Estimated by a model fitted to DFT

Task: estimate the surrogate HSE06 result for the Re_Si substitutional defect directly beside As occupying one Si site in α-quartz SiO2 (remark: shallow levels aren't counted).
Answer: transition level above valence band (+2/+1) 3.01 eV

Q: What does ML-HSE06 give for the nearest-neighbour configuration of Ga occupying one O site and substitutional Ba on the Si site in HfSiO4 (space group I41/amd) (remark: shallow levels aren't counted)?
A: The transition level above valence band (-3/-4) is 6.19 eV.

Task: estimate the estimated HSE06 result for Cl replacing a C atom next to a Sc atom occupying a C site in 4H-SiC (remark: shallow levels aren't counted).
Answer: transition level for +3/+2 relative to the VBM 0.56 eV

Q: What does surrogate HSE06 give for a single Na atom replacing Si paired with In substituting for Zr at nearest-neighbour distance in zircon (ZrSiO4) (remark: shallow levels aren't counted)?
A: The -2/-3 ionization level above the VBM is 2.76 eV.

Q: What does ML-estimated HSE06 give for C on La's site next to In on La's site in hexagonal La2O3 (remark: shallow levels aren't counted)?
A: The ε(-5/-6) referenced to the valence band edge is 5.01 eV.

Task: estimate the ML-HSE06 result for sodium in place of one hafnium atom beside a Mn_Hf substitution in monoclinic HfO2 (remark: shallow levels aren't counted).
Answer: ε(-3/-4) referenced to the valence band edge 2.64 eV

Q: What does surrogate HSE06 give for substitutional C on the O site and the Lu-on-Mg substitution on neighbouring sites in rock-salt MgO (remark: shallow levels aren't counted)?
A: The transition level above valence band (+2/+1) is 1.85 eV.

Task: estimate the ML-predicted HSE06 result for a complex of Na in place of one B atom and a missing B atom in zinc-blende BAs (remark: shallow levels aren't counted).
Answer: transition level above valence band (-2/-3) 1.72 eV